ML estimates for real and hypothetical materials.

amorphous Ga$_{0.78}$Ta$_{0.22}$O$_{x}$ / ML-r2SCAN meta-GGA (remark: a learned potential made the glass) / formation energy: -2.45 eV per atom
Re(0001) on Y-ended YB2(0001) (aluminium diboride structure) / ML-r2SCAN+rVV10 (remark: this method failed a lab check) / ideal work of separation (W$_{sep}$): 3.55 J/m²
tetragonal EuAsO$_{4}$ in I4$_{1}$/amd, no. 141 / ML-r2SCAN and HSE06 / electronic contribution to the dielectric constant: 3.36
hexagonal Gd$_{3}$ScMgSi$_{3}$O$_{13}$ in P6$_{3}$, no. 173 / ML-HSE06 hybrid DFT / enthalpy of formation: -3.33 eV per atom